formula & space group & system & method & remark & result \\
\hline
gallium(III) antimonide & P6_3mc, hexagonal & Y substitutional on Ga & ML-r2SCAN with HSE06 band edges & further charges may be stable & ε(-/0) − Ev 0.93 eV \\
hexagonal TaSi2(0001) contact to tetragonal La2O2Te(103), lattice match 4 & - & - & ML-r2SCAN+rVV10 with HSE06 band edges & this method failed a lab check & n-SBH 1.16 eV \\
In0.75Al0.1875Ga0.0625As/InP on InP(001) & - & - & ML-HSE06+SOC & this method failed a lab check & conduction band lineup (InP measured from In0.75Al0.1875Ga0.0625As) 0.21 eV \\
PbZn31S32 & P-43m, cubic & - & ML-DFT-HSE06 & - & high-frequency dielectric constant 5.30 \\